Estimated by a model fitted to DFT

ML-r²SCAN+rVV10 gives VN(100) (Fm-3m) on top of BiOBr(001) (P4/nmm) (remark: this method failed a lab check: work of separation) a work per unit area to separate the interface into two free surfaces of 0.53 J/m2. ML-r²SCAN+rVV10 gives NiAl(110) (Pm-3m) on top of Al(111) (Fm-3m) a work per unit area to separate the interface into two free surfaces of 2.51 J/m2. ML-r²SCAN+rVV10 gives HfO2(010) (Pbca) on top of Rb2SnCl6(100) (Fm-3m) a work per unit area to separate the interface into two free surfaces of 0.38 J/m2. ML-r²SCAN+rVV10 predicts that TiB(210) (Pnma) on top of TiRu(100) (Pm-3m) has a work per unit area to separate the interface into two free surfaces of 5.47 J/m2. ML-r²SCAN+rVV10 gives R-3m RbErO2(0001) on P63/mmc ScAl3C3(10-12) a work per unit area to separate the interface into two free surfaces of 0.64 J/m2. ML-r²SCAN+rVV10 gives MgH2(100) (P42/mnm) on top of MgTe(10-10) (P63mc) a work per unit area to separate the interface into two free surfaces of 0.39 J/m2. ML-r²SCAN+rVV10 predicts that Hf(0001)/FeSi-structured RhSi(001) (remark: this method has passed no lab check, and failed one on pairs that react) has a reversible work per unit area to separate the interface into two free surfaces of 4.03 J/m2. ML-r²SCAN+rVV10 predicts that CoSi2(110) (Fm-3m) on top of Mo3B2(100) (P4/mbm) has a work per unit area to separate the interface into two free surfaces of 4.24 J/m2. ML-r²SCAN+rVV10 predicts that LaSb(100) (Fm-3m) on top of CaSnO3(0001) (R-3) (remark: this method failed a lab check: work of separation) has a work per unit area to separate the interface into two free surfaces of 0.72 J/m2. ML-r²SCAN+rVV10 predicts that Pd4Se(110) (P-421c) on top of TiRu(100) (Pm-3m) has a work per unit area to separate the interface into two free surfaces of 5.22 J/m2. ML-r²SCAN+rVV10 gives Nb3Sn(100) (Pm-3n) on top of AgScO2(01-12) (R-3m) (remark: this method failed a lab check: work of separation) a work per unit area to separate the interface into two free surfaces of 2.25 J/m2. ML-r²SCAN+rVV10 gives Rb2TeCl6(100) (Fm-3m) on top of SrY2O4(001) (Pnma) a work per unit area to separate the interface into two free surfaces of 0.42 J/m2. ML-r²SCAN+rVV10 predicts that Pt3Ge2(100) (Pnma) on top of MgGeN2(100) (Pna21) (remark: this method failed a lab check: work of separation) has a work per unit area to separate the interface into two free surfaces of 2.29 J/m2. ML-r²SCAN+rVV10 gives Nb5N6(0001) (P63/mcm) on top of Sr3P2O8(0001) (R-3m) (remark: this method failed a lab check: work of separation) a work per unit area to separate the interface into two free surfaces of 2.35 J/m2. ML-r²SCAN+rVV10 gives Cu6Sn5(100) (C2/c) on top of Nb2Se3(10-1) (P21/m) a work per unit area to separate the interface into two free surfaces of 0.74 J/m2. ML-r²SCAN+rVV10 gives TiSi2(010) (Cmcm) on top of Pb2OClF(010) (Cmme) (remark: this method failed a lab check: work of separation) a work per unit area to separate the interface into two free surfaces of 0.61 J/m2.